At the ML-r²SCAN+rVV10 with HSE06 band edges level, hexagonal MnTe(11-20) on top of cubic NaCl(100) shows a valence band lineup (MnTe measured from NaCl) of 3.39 eV.
At the ML-HSE06 level, a Li antisite on the Te site (Li$_{Te}$) in Al$_{5}$LiTe$_{8}$ (P-42m) (remark: further charges may be stable) shows an acceptor ionization energy (0/1−) of 1.50 eV.